Properties predicted by machine learning for known or invented materials:

ML-r²SCAN+rVV10 gives RaHI (space group P4/nmm) an average electron effective mass of 0.4 m_e.
ML-HSE06 gives a Ta dopant on an Al site in Al₃ZnCu₂PS₅ (space group P4̄) (remark: further charges may be stable) a (0/+) level relative to the valence band maximum of 1.2 eV.